1. Nb2CoRh5 (Amm2): ML-r2SCAN interband contribution to ε_2 at 3 eV 33
2. orthorhombic SiGe3Mo8O28 (No. 38): ML-r2SCAN abs(P(E_F)) 5 %